Surrogate-model predictions

## interface between Ce(001) and MgF2(100)
estimated r2SCAN+rVV10 results
remark: this method failed a lab check: a work of adhesion's change between two substrates
work of separation: 0.6 J/m²

## Pt(111) (Fm-3m)/MgAl2O4(111) (Fd-3m) stack
estimated r2SCAN+rVV10 results
remark: this method failed a lab check: work of separation
work of separation: 2.4 J/m²